ML estimates (not calculations)

ML-r2SCAN+rVV10 run on Co(0001) on CoSi2(110) (fluorite structure) (remark: this method failed a lab check) finished: work of separation = 4.19 J/m²